Machine-learning estimates, not calculations

Ba_Co bound to a nearest-neighbour Co vacancy in fluorite-type CoSi2 was studied in surrogate r2SCAN, where its rate-limiting migration barrier equals 3.07 eV.
Interstitial Ru atoms in the +3 charge state in anatase TiO2 was studied in surrogate r2SCAN, where its migration barrier equals 1.37 eV.
La on the Ga site paired with a Ga vacancy [-3] in Ga2O3 (β-phase) was studied in ML-estimated r2SCAN, where its energy barrier for diffusion (excluding formation) equals 2.28 eV.
Ga substituting Zr and migrating via a Zr vacancy in charge state -5 in tetragonal ZrO2 was studied in ML-predicted r2SCAN, where its activation energy for migration equals 2.6 eV.
The interstitial F atom in orthorhombic NiSi was studied in ML-r2SCAN, where its energy barrier for diffusion (excluding formation) equals 0.55 eV.
Within surrogate r2SCAN, P on O moving with a neighbouring V_O carrying total charge -1 in HfSiO4 (I41/amd) (zircon-type) is found to have a migration barrier of 3.94 eV.
Sulfur migration by the interstitial mechanism in SnO2 (P42/mnm) (rutile, charge -2) was studied in ML-predicted r2SCAN, where its hopping barrier for long-range diffusion equals 0.56 eV.
Within ML-predicted r2SCAN, P interstitial, q = -1 in GaSb (F-43m) (zinc-blende) is found to have an activation energy for migration of 0.79 eV.
Within ML-predicted r2SCAN, Zr migration by the interstitial mechanism in LiTaO3 (R3c) (rhombohedral, charge +2) is found to have a migration barrier of 2.27 eV.
Within ML-r2SCAN, the Si interstitial in charge state -2 in ZnTe (zinc-blende) is found to have a hopping barrier for long-range diffusion of 0.84 eV.
Ru_Si–V_Si pair in C54 TiSi2 was studied in ML-predicted r2SCAN, where its migration barrier equals 1.48 eV.
Within estimated r2SCAN, Zr on interstitial sites in the +2 charge state in zinc-blende InP is found to have a rate-limiting migration barrier of 1.59 eV.